Task: estimate the ML-r²SCAN+rVV10 result for NH<sub>4</sub>I<sub>3</sub> in No. 62.
Answer: electron band mass 0.71 m₀

Q: What does ML-r²SCAN+rVV10 give for I4<sub>1</sub>md TaAs (103) on a Cc Ga<sub>2</sub>Se<sub>3</sub> (010) substrate (remark: this method failed a lab check)?
A: The ideal work of separation is 0.56 J/m2.

Task: estimate the ML-DD-RSH-CAM result for N substituting for Te (N<sub>Te</sub>) in TeO<sub>2</sub> (tellurium(IV) oxide) in No. 43 (remark: further charges may be stable).
Answer: transition level ε(0/−) measured from the VBM 1.99 eV

Task: estimate the ML-r²SCAN+U result for CoAlB<sub>2</sub>O<sub>6</sub> in No. 15.
Answer: electron band mass 6.3 m₀

Q: What does ML-r2SCAN meta-GGA give for an amorphous SiO<sub>2</sub>/HfO<sub>2</sub> stack with an oxide layer whose cations are 50% indium and 50% magnesium (remark: a learned potential made the glass; this method failed a lab check; the HfO2 is largely crystalline)?
A: The ΔV<sub>T</sub> is -0.270 V.

Task: estimate the ML-r2SCAN meta-GGA result for Sr5Ge3Ru3Au3 in P4/nmm.
Answer: elastic shear modulus 28.2 GPa

Q: What does ML-r²SCAN+rVV10 give for Mo (110)/B-ended ScB<sub>2</sub> (11−21) (remark: this method failed a lab check)?
A: The ideal work of separation is 5.24 J/m2.

Q: What does ML-r2SCAN meta-GGA give for ScCo2 on AlN(000-1)?
A: The specific interface energy γ<sub>i</sub> is 1.79 J/m2.

Q: What does ML-r²SCAN+rVV10 give for K<sub>3</sub>B<sub>2</sub>Cl<sub>6</sub>F<sub>3</sub> in No. 164?
A: The m<sub>h</sub>* is 2.79 m₀.

Q: What does ML-r²SCAN+rVV10 give for Fd-3m ZnRh<sub>2</sub>O<sub>4</sub> (111) on a P-4m2 InGaP<sub>2</sub> (112) [zincblende (110)] substrate (remark: this method failed a lab check)?
A: The ideal work of separation is 2.10 J/m2.

Task: estimate the ML-r2SCAN meta-GGA result for amorphous Mo<sub>61</sub>Ta<sub>39</sub> (remark: a learned potential made the glass; the modulus is about 15% above a fully relaxed glass's).
Answer: Young's modulus of elasticity 157 GPa

Task: estimate the ML-r²SCAN+rVV10 with HSE06 band edges result for the P6<sub>3</sub>/mcm Hf<sub>5</sub>Ge<sub>3</sub> (10-10)/Fm-3m Na<sub>2</sub>Se (110) interface, fit 2 (remark: this method failed a lab check).
Answer: Schottky barrier Φ<sub>n</sub> 0.06 eV

Task: estimate the ML-r²SCAN+rVV10 result for P-3m1 La<sub>2</sub>O<sub>3</sub> (0001) on a Pm-3m BaSnO<sub>3</sub> (100) substrate (remark: this method failed a lab check).
Answer: ideal work of separation 1.43 J/m2

Task: estimate the ML-HSE06 hybrid DFT result for the (110) facet of C<sub>3</sub>H<sub>12</sub>NNaO<sub>8</sub>P<sub>2</sub> in No. 2 (from the bulk band edges).
Answer: IP 7.58 eV

Task: estimate the ML-r2SCAN meta-GGA result for the (10-12) facet of LiZr<sub>2</sub>Ta<sub>3</sub>P<sub>6</sub> in No. 193.
Answer: WF 4.09 eV

Task: estimate the ML-r²SCAN+rVV10 with HSE06 band edges result for the P-31m Ta<sub>2</sub>N (10-10)/4H SiC (11-20) interface (remark: this method failed a lab check).
Answer: Schottky barrier Φ<sub>n</sub> 1.66 eV